Properties predicted by machine learning for possibly hypothetical materials (not simulated directly)

We ran ML-r²SCAN+rVV10 on NaInI$_{3}$ (space group P$\bar{1}$, No. 2) and found that its energy separation to the next conduction band is 0.44 eV. We ran ML-r²SCAN on KSbF$_{6}$ (space group R$\bar{3}$m, No. 166) and found that its energy separation to the next conduction band is 3.77 eV. We ran ML-r²SCAN on Na$_{14}$Zr$_{7}$SiTe$_{21}$Se$_{3}$ (space group P$\bar{1}$, No. 2) and found that its energy separation to the next conduction band is 0.03 eV. When KNbTeO$_{6}$ (space group P312, No. 149) is calculated with ML-r²SCAN, the energy separation to the next conduction band is 1.51 eV. When Bi5O4(TeO3)2Br3 (space group C2/m) is calculated with ML-r²SCAN, the energy separation to the next conduction band is 0.36 eV. When Rb3Sc3TiS8 (space group R-3m) is calculated with ML-r²SCAN+rVV10, the energy separation to the next conduction band is 0.05 eV. We ran ML-r²SCAN+rVV10 on C6H17Cl3GeO2As2 (space group P-1) and found that its energy separation to the next conduction band is 0.07 eV. When ScPoBr (space group Pmmn, No. 59) is calculated with ML-r²SCAN+rVV10, the energy separation to the next conduction band is 0.07 eV. When C11H10Cu2I2O2S (space group P-1) is calculated with ML-r²SCAN+rVV10, the energy separation to the next conduction band is 0.07 eV. We ran ML-r²SCAN+rVV10 on Tm$_{2}$S$_{3}$ (space group Pnma, No. 62) and found that its energy separation to the next conduction band is 0.83 eV. When CaAg$_{2}$S$_{2}$ (space group P$\bar{3}$m1, No. 164) is calculated with ML-r²SCAN, the energy separation to the next conduction band is 2.08 eV. We ran ML-r²SCAN+rVV10 on C$_{3}$AlH$_{9}$ (space group I4mm, No. 107) and found that its energy separation to the next conduction band is 0.69 eV. We ran ML-r²SCAN+rVV10 on Li$_{2}$PuMgTlBr$_{8}$ (space group P2, No. 3) and found that its energy separation to the next conduction band is 0.08 eV. When C$_{4}$H$_{14}$Cl$_{4}$P$_{2}$In (space group P2$_{1}$/c, No. 14) is calculated with ML-r²SCAN+rVV10, the energy separation to the next conduction band is 0.06 eV. We ran ML-r²SCAN+rVV10 on Rb3RhBr3F3 (space group C2/m) and found that its energy separation to the next conduction band is 0.44 eV. We ran ML-r²SCAN+rVV10 on C$_{8}$H$_{12}$Cl$_{6}$O$_{3}$ (space group P$\bar{1}$, No. 2) and found that its energy separation to the next conduction band is 0.03 eV. We ran ML-r²SCAN+rVV10 on RbBiSeO (space group R3m, No. 160) and found that its energy separation to the next conduction band is 1.46 eV. We ran ML-r²SCAN+rVV10 on CaMg$_{5}$Te$_{6}$ (space group C2/m, No. 12) and found that its energy separation to the next conduction band is 0.53 eV. We ran ML-r²SCAN on BiTiSbO6 (space group P312) and found that its energy separation to the next conduction band is 0.77 eV. We ran ML-r²SCAN+rVV10 on CsScSnCl$_{6}$ (space group P312, No. 149) and found that its energy separation to the next conduction band is 0.00 eV. We ran ML-r²SCAN on SrCaSi (space group P4/nmm, No. 129) and found that its energy separation to the next conduction band is 0.38 eV. We ran ML-r²SCAN on Sc3AuO6 (space group P-1) and found that its energy separation to the next conduction band is 2.01 eV. When Rb2GeWS4 (space group Fddd) is calculated with ML-r²SCAN+rVV10, the energy separation to the next conduction band is 0.05 eV. We ran ML-r²SCAN on Pr(SO$_{4}$)(OH) (space group P4/nnc, No. 126) and found that its energy separation to the next conduction band is 0.05 eV.